Crystal, Space group, Case, Theory, Remark, Result
ScVO4, I41/amd, "Zr on Sc's site, in the growth that favours it most", ML-r2SCAN with HSE06 band edges, further charges may be stable, formation energy (EF = Eg/2) -0.93 eV
amorphous Hf₀.₄₄Se₀.₂₉Ga₀.₂₇, -, -, ML-r2SCAN+rVV10, a learned potential made the glass, ΔEf -0.73 eV/atom